# Surrogate-model predictions for materials that may not exist (not calculations)

ML-r²SCAN run on Au3Ni in P4/mmm finished: mass density = 17 g cm⁻³
ML-LDA run on Al2AgCr in P42/mcm finished: mass density = 6.3 g cm⁻³
ML-r²SCAN run on spinel Co2MgO4 finished: mass density = 5.1 g cm⁻³
ML-r²SCAN+U run on VAgF5 in C2/c finished: mass density = 4.0 g cm⁻³
ML-r²SCANh run on Ba8Sr8GeTi15O48 in I4mm finished: mass density = 5.6 g cm⁻³
ML-r²SCAN run on WSnCuMg3 in Cmcm finished: mass density = 6.5 g cm⁻³
ML-r²SCAN run on Ag3SrAs2 in C2/m finished: mass density = 7.2 g cm⁻³
ML-r²SCAN run on TiFe6Si5 in C2/m finished: mass density = 6.8 g cm⁻³